| formula | symmetry | system | theory | E_ad of H using HSE06 [eV] |
|---|---|---|---|---|
| FeGa | No. 191 | (0001) surface plane | an ML model of the study of adsorption in HSE06 (starting from r²SCAN's structures) | -0.89 |